At the ML-r²SCAN+rVV10 level, P6/mmm NbAu2(11-20) on Fm-3m LaTe(100) (remark: this method failed a lab check) shows an interfacial work of separation of 2.08 J m⁻².
At the ML-r²SCAN+rVV10 level, Fm-3m Ag(100) on I4mm BaSrTi2O6(110) [perovskite (100)] (remark: this method failed a lab check) shows an interfacial work of separation of 1.02 J m⁻².
According to ML-r²SCAN+rVV10, P42/mnm MgF2(110) on R-3m Bi2Se3(0001) (remark: this method failed a lab check) has an interfacial work of separation of 0.22 J m⁻².
At the ML-r²SCAN+rVV10 level, a film of orthorhombic ZrPtGe(100) on orthorhombic FeSi(210) (remark: this method failed a lab check) shows an interfacial work of separation of 3.89 J m⁻².
According to ML-r²SCAN+rVV10, a film of cubic Fe4N(111) on cubic Cu3Au(111) (remark: this method failed a lab check) has an interfacial work of separation of 3.83 J m⁻².
At the ML-r²SCAN+rVV10 level, a film of rhombohedral RbHoS2(0001) on cubic AlP(110) (remark: this method failed a lab check) shows an interfacial work of separation of 0.22 J m⁻².
According to ML-r²SCAN+rVV10, a film of orthorhombic W2C(111) on monoclinic Y2SiO5(10-1) (remark: this method failed a lab check) has an interfacial work of separation of 1.92 J m⁻².
According to ML-r²SCAN+rVV10, a film of tetragonal TiSb2(110) on trigonal Cs2PtC2(10-10) (remark: this method failed a lab check) has an interfacial work of separation of 0.38 J m⁻².
At the ML-r²SCAN+rVV10 level, a film of cubic LaRh2(111) on orthorhombic AgCu2PS4(010) (remark: this method failed a lab check) shows an interfacial work of separation of 2.31 J m⁻².
At the ML-r²SCAN+rVV10 level, a film of cubic PtIn2(111) on cubic Ta(111) (remark: this method failed a lab check) shows an interfacial work of separation of 3.25 J m⁻².
At the ML-r²SCAN+rVV10 level, a film of tetragonal VNi3(101) on cubic AlP(110) (remark: this method failed a lab check) shows an interfacial work of separation of 3.57 J m⁻².
According to ML-r²SCAN+rVV10, a film of orthorhombic SrSn(010) on cubic Au(100), lattice match 4 (remark: this method failed a lab check) has an interfacial work of separation of 1.69 J m⁻².